1. TaIr3/c-BN(110) stack: ML-r²SCAN with HSE06 band edges (remark: this method failed a lab check) electron barrier 3.18 eV
2. Pb2InSbO6 in No. 148: ML-r²SCAN electronic permittivity 5.51
3. ReO3/Ge(110) stack: ML-r²SCAN with HSE06 band edges (remark: this method failed a lab check) electron barrier 0.50 eV
4. Hf4Si5Se in No. 11: ML-r²SCAN shear modulus 89 GPa
5. AgGaSeS in Cc: ML-HSE06 electronic permittivity 6.37
6. NaSrBO3 (sodium strontium orthoborate) in No. 14, (21-1) surface plane, from the bulk band edges: ML-r²SCAN ionization potential 4.83 eV
7. rhombohedral PdCoO2(0001) on tetragonal CuGaSe2(110): ML-r²SCAN+rVV10 (remark: this method failed a lab check) work of separation 2.70 J/m²
8. 1L-GeS contacted by Nb2CS2: ML-r²SCAN+rVV10 unrelaxed work of separation 0.35 J/m²
9. Nb3Ga on InAlAs2(001): ML-r²SCAN with HSE06 band edges (remark: this method failed a lab check) electron barrier 0.54 eV
10. Na8Ti4TeSe3S8 in No. 12: ML-r²SCAN+rVV10 electron effective mass 1.99 m_e
11. Zr2Ti4CdGeO13 in No. 18: ML-r²SCAN+U shear modulus 62 GPa
12. amorphous Sb40Ge31Te29: ML-r²SCAN+rVV10 (remark: a learned potential made the glass) formation energy 0.10 eV/atom
13. HfTiSb in I4/mmm, (101) surface: ML-r²SCAN work function 3.79 eV
14. AlAs0.625P0.375/Cd0.8125Mg0.1875S on Hg0.125Cd0.875S(001): ML-HSE06 + spin-orbit coupling (remark: this method failed a lab check) electron barrier from the first layer into the second -0.40 eV
15. NaFeO3(111) surface in No. 148: ML-r²SCAN surface energy 0.63 J/m2
16. amorphous 76ZnO–24WO3 (mol%): ML-r²SCAN+rVV10 (remark: a learned potential made the glass) density 6.04 g/cm³
17. amorphous Te55Lu45 oxynitride with 50% N: ML-r²SCAN (remark: a learned potential made the glass) static dielectric constant 19.2
18. Al0.9375In0.0625As/Al0.5625Ga0.4375As0.625P0.375 heterojunction, coherently strained to (001)-oriented GaAs: ML-HSE06 + spin-orbit coupling (remark: this method failed a lab check) electron barrier from the first layer into the second 0.02 eV
19. PuBr3-type dysprosium trichloride: ML-HSE06 electronic permittivity 3.47
20. Si18H8BrClF2O3 in No. 2: ML-r²SCAN+rVV10 hole mass 1.52 m_e
21. BaVO3 in No. 99: ML-r²SCAN+U (remark: without LO-TO splitting) highest zone-center phonon 638 cm-1
22. LaMnSi in P4/nmm, Mn and Si on each other's sites, charge: 0: ML-r²SCAN energy to exchange two nearby atoms 2.58 eV
23. P6/mmm FeSn(10-10) on Fm-3m CaSe(100): ML-r²SCAN+rVV10 with HSE06 band edges (remark: this method failed a lab check) electron barrier 1.16 eV
24. BaSrRhCu(01-15) surface in No. 160: ML-r²SCAN+rVV10 work function 2.64 eV